Surrogate-model predictions

compound; symmetry; system; functional; remark; result
monoclinic HfO2; -; Nb on the Hf sublattice next to the Cu interstitial; ML-HSE06; -; E_B (neutral) 1.23 eV
4H-SiC; P63mc; 1NN complex of an extra N atom between lattice sites with B at a site normally held by C; ML-estimated HSE06; shallow levels aren't counted; 0/-1 level below the conduction band minimum 0.8 eV
α-Al2O3; -; one Al atom in an interstitial position as a nearest neighbour of an extra C atom between lattice sites; estimated HSE06; shallow levels aren't counted; thermodynamic charge transition level (+2/+1) from the valence band 3.68 eV